| Crystal | Theory | Remark | Band offset VBM(first layer) − VBM(second layer) [eV] |
|---|---|---|---|
| MgS0.75Te0.25/MgSe on InP(001) | ML-HSE06 + spin-orbit coupling | this method failed a lab check | 0.61 |
| Cd0.75Zn0.25Se/Zn0.3125Cd0.1875Mg0.5Se heterojunction (substrate: InP(110)) | ML-HSE06 + spin-orbit coupling | this method failed a lab check | 0.48 |